Among its properties, Na4Ti2H2O5F8 has an ML-estimated volume per atom V₀ of 12.26 Å³/atom.
Among its properties, As6 C6 Fe1 Mn1 Na2 O2 has an ML-estimated volume per atom V₀ of 22.1 Å³/atom.
Among its properties, Ag2 Se4 Sn1 Sr1 has an ML-estimated Debye temperature of 170 K.
Among its properties, Hf1 Ru2 has an ML-estimated formation enthalpy of -0.40 eV/atom.
Among its properties, As2 O7 W1 has an ML-estimated highest zone-centre phonon frequency of 30.6 THz.
Among its properties, Bi1 N2 Ti3 has an ML-estimated bulk modulus of 186 GPa.
Among its properties, In0.31Ga1.69HgSe4 has an ML-estimated fundamental band gap of 2.08 electronvolts.
Among its properties, Ga1.25Sb0.75Se0.3 has an ML-estimated fundamental band gap of 0.55 electronvolts.